Surrogate-model predictions

formula	theory	remark	W$_{sep}$ [J/m²]
SiO$_{2}$ (001) [I$\bar{4}$2d] covered by ZrN (100)	ML-estimated r²SCAN+rVV10	this method failed a lab check: work of separation	1.7
WS$_{2}$ (0001) covered by Zr$_{5}$Ge$_{3}$ (10$\bar{1}$0)	ML-estimated r²SCAN+rVV10	this method failed a lab check: work of separation	1.7
ZnIn$_{2}$Te$_{4}$ (100) covered by NdGa$_{2}$ (10$\bar{1}$2)	ML-estimated r²SCAN+rVV10	this method failed a lab check: work of separation	1.4
In$_{2}$O$_{3}$ (110) covered by LaRh (010)	ML-estimated r²SCAN+rVV10	this method failed a lab check: work of separation	2.3
Zr$_{3}$Al$_{3}$C$_{5}$ (0001) covered by Zr (10$\bar{1}$1)	ML-estimated r²SCAN+rVV10	-	3.8
rhombohedral GeTe (11$\bar{2}$0) covered by AlTi$_{4}$N$_{3}$ (0001)	ML-estimated r²SCAN+rVV10	this method failed a lab check: work of separation	2.9
NiO (100) covered by AlB$_{2}$ (10$\bar{1}$2)	ML-estimated r²SCAN+rVV10	this method failed a lab check: work of separation	1.9
LaPd$_{3}$ (111) covered by YAg (111)	ML-estimated r²SCAN+rVV10	-	2.3
MoO$_{3}$ (100) covered by cubic ZnS (100)	ML-estimated r²SCAN+rVV10	-	0.5
Fm-3m NbC(100) on P-6m2 MoP(0001)	ML-estimated r²SCAN+rVV10	-	4.2
MgB$_{2}$ (10$\bar{1}$1) covered by Sc$_{2}$C (0001)	ML-estimated r²SCAN+rVV10	-	3.2
LaOF (100) covered by NaInSe$_{2}$ (11$\bar{2}$0)	ML-estimated r²SCAN+rVV10	-	1
Hf$_{2}$Te (001) covered by hexagonal La (0001)	ML-estimated r²SCAN+rVV10	-	1.7
PtGe$_{2}$ (110) covered by Co$_{2}$Al$_{9}$ (001)	ML-estimated r²SCAN+rVV10	-	2.3
RbLuO$_{2}$ (10$\bar{1}$4) covered by NaYS$_{2}$ (0001)	ML-estimated r²SCAN+rVV10	-	0.8
P6/mmm YSi2(10-10) on Pm-3m HoRh(111)	ML-estimated r²SCAN+rVV10	-	3.5
InS (100) covered by RbCl (110)	ML-estimated r²SCAN+rVV10	-	0.2
I41md TaAs(103) on C2/m Y2Si2O7(110)	ML-estimated r²SCAN+rVV10	this method failed a lab check: work of separation	1.1
Fd-3m LaRh2(110) on P42/mnm GeO2(100)	ML-estimated r²SCAN+rVV10	this method failed a lab check: work of separation	2
KLaS$_{2}$ (0001) covered by ZnTe (111)B	ML-estimated r²SCAN+rVV10	-	0.5
NbSe$_{2}$ (0001) covered by Zr$_{5}$Te$_{4}$ (100)	ML-estimated r²SCAN+rVV10	-	0.5
Pm-3m ScAl3(110) on Pna21 CdP2(100)	ML-estimated r²SCAN+rVV10	this method failed a lab check: work of separation	1.4
Pm-3m Ti3InN(100) on F-43m BP(100)	ML-estimated r²SCAN+rVV10	this method failed a lab check: work of separation	3.7
CuPd (110) on RhSi (001)	ML-estimated r²SCAN+rVV10	this method has passed no lab check, and failed one on pairs that react	3.2
Fm-3m TaC(100) on P63mc GaN(10-10)	ML-estimated r²SCAN+rVV10	this method failed a lab check: work of separation	1.8
RuB$_{2}$ (110) covered by WSi$_{2}$ (110)	ML-estimated r²SCAN+rVV10	-	3.6
ZrB$_{12}$ (100) covered by Ta$_{2}$C (0001)	ML-estimated r²SCAN+rVV10	-	4.9
YTaO$_{4}$ (001) covered by Mo (110)	ML-estimated r²SCAN+rVV10	this method failed a lab check: work of separation	1.8
YCuS$_{2}$ (100) covered by In (001)	ML-estimated r²SCAN+rVV10	this method failed a lab check: work of separation	0.5
SnO$_{2}$ (110) covered by V (110)	ML-estimated r²SCAN+rVV10	this method failed a lab check: work of separation	4.1
P-3m1 Zr5Te6(11-20) on R-3m KTbS2(0001)	ML-estimated r²SCAN+rVV10	this method failed a lab check: work of separation	0.4
Im-3m W(110) on P-3m1 SrMg2As2(10-11)	ML-estimated r²SCAN+rVV10	this method failed a lab check: work of separation	1.5